* YMgRhIn3 [Pmma], (001) surface: ML-DFT-r2SCAN work function 3.7 eV
* non-crystalline Se0.74As0.15Te0.11: ML-r2SCAN+D3 (remark: a learned potential made the glass) predicted gap without tail states 1.4 eV
* Ni2Hf4N [No. 227]: ML-DFT-r2SCAN (remark: without LO-TO splitting) top optical phonon 514 cm⁻¹
* CuAsO3F [No. 2]: ML-r2SCAN+U shear modulus 30 GPa
* InGaAs (18.75% In)–AlGaP (62.5% Al) heterointerface on a (001) InP substrate: ML-HSE06+SOC (remark: this method failed a lab check) hole barrier from the first layer into the second 0.5 eV
* AgMg(110) on PtCoO2(01−12) (delafossite structure): ML-r2SCAN+rVV10 (remark: this method failed a lab check) work of separation 2.3 J/m²
* CaO(100) (Fm-3m)/Se(10-10) (P3_121), fit 2: ML-r2SCAN+rVV10 with HSE06 band edges valence offset (film less substrate) -0.8 eV
* Ag2Ti2AsP5O19 [No. 15]: ML-DFT-r2SCAN (remark: without LO-TO splitting) top optical phonon 1236 cm⁻¹
* a-Ga15Ge17Se56S12 (at.%): an ML model of a learned potential density 4.0 g/cm³
* ScAgSeS [No. 156]: ML-DFT-r2SCAN mean lattice thermal conductivity with one isotope of each element at 300 K by the Boltzmann equation in r2SCAN 1.3 W/(m K)
* BaBiO3(010) (C2/m)/MgTe2O5(001) (Pbcn): ML-r2SCAN+rVV10 with HSE06 band edges valence offset (film less substrate) 0.3 eV
* Ti2RaBaSi2O10 [No. 9], O-site F, growth conditions giving the lowest defect formation energy: ML-r2SCAN with HSE06 band edges (remark: further charges may be stable) formation energy with Fermi level in mid gap -1.4 eV